Machine-learning estimates, not calculations

ML-predicted HSE06 predicts that Ga on Ge's site next to Mg on Ge's site in diamond-cubic Ge in Fd-3m has an energy released by the reaction Ga_Ge(-1) + Mg_Ge(-2) + 2 h⁺ → Ga_Ge–Mg_Ge(-1) of -0.09 eV.